amorphous ZrO$_2$-Sc$_2$O$_3$-Al$_2$O$_3$ (14.4 mol% Sc$_2$O$_3$ and 10.6 mol% Al$_2$O$_3$, balance ZrO$_2$)
functional: ML-r2SCAN with HSE06's shift
remark: a learned potential made the glass; this method failed a lab check
predicted Tauc gap: 5.24 eV

amorphous La$_2$O$_3$-Ta$_2$O$_5$-PbO (20.8 mol% Ta$_2$O$_5$ and 11.3 mol% PbO, balance La$_2$O$_3$)
functional: ML-r2SCAN with HSE06's shift
remark: a learned potential made the glass; this method failed a lab check
predicted Tauc gap: 4.45 eV

amorphous Ge50In19Se31
functional: ML-r2SCAN with HSE06's shift
remark: a learned potential made the glass; this method failed a lab check
predicted Tauc gap: 0.40 eV

amorphous Ge28As10Te51Se11
functional: ML-r2SCAN with HSE06's shift
remark: a learned potential made the glass; this method failed a lab check
predicted Tauc gap: 0.67 eV

amorphous Al46Ga39Zr15 oxide
functional: ML-r2SCAN with HSE06's shift
remark: a learned potential made the glass; this method failed a lab check
predicted Tauc gap: 4.86 eV

amorphous In$_2$O$_3$-SnO$_2$-ZnO-WO$_3$ (26.2 mol% ZnO, 25 mol% In$_2$O$_3$ and 15 mol% WO$_3$, balance SnO$_2$)
functional: ML-r2SCAN with HSE06's shift
remark: a learned potential made the glass; this method failed a lab check
predicted Tauc gap: 2.92 eV

amorphous Pb88Ta12 oxide
functional: ML-r2SCAN with HSE06's shift
remark: a learned potential made the glass; this method failed a lab check
predicted Tauc gap: 2.84 eV

amorphous Te$_{51}$Ag$_{49}$
functional: ML-r2SCAN with HSE06's shift
remark: a learned potential made the glass; this method failed a lab check
predicted Tauc gap: 0.86 eV